The numbers that follow are not calculations or measurements: all are machine-learned estimates of what the specified method would give. Some random noise has been added.

For a single Zr interstitial at the interface of Ge(111) with an overlayer of Zr$_{2}$Rh (remark: an idealized interface), estimated DFT (r2SCAN) gives the solute segregation energy (energy with the dopant at its preferred interface site less that with it in the semiconductor) as -3.64 eV.
The entry for a substitutional As atom at the plane of contact between Pt (fcc) and SiGe(001) (remark: an idealized interface) records the estimated DFT (r2SCAN) energy of segregation (dopant at the optimal interface site minus dopant in the semiconductor) as -0.70 eV.
According to estimated DFT (r2SCAN), the segregation energy (best interface site versus semiconductor bulk, negative values favour pile-up) for an extra Hf atom between lattice sites at the interface that Ge(111) forms with TiAl$_{3}$ (D022) (remark: an idealized interface) equals -2.7 eV.
Next is In(101) on Al-terminated 211 MAX-type Ti$_{2}$AlN(0001) with H at a dose of 1.2e15 cm^-2 trapped beneath the film (remark: not checked against measurements), where estimated DFT (r2SCAN) puts the work of separation (relaxed separated slabs minus the joined interface, per unit area, with the impurity on its preferred side) at 0.6 J/m2.
